Machine-learning estimates, not calculations

Formula  System  Method  Complex binding energy ((Ca_Sn–vanadium_i)^{•} formed from Ca_Sn′′ + vanadium_i^{•••}, > 0 is attractive) [eV]
rutile SnO2  calcium at the tin position next to vanadium at an interstitial site  estimated hybrid DFT (HSE06)  3.39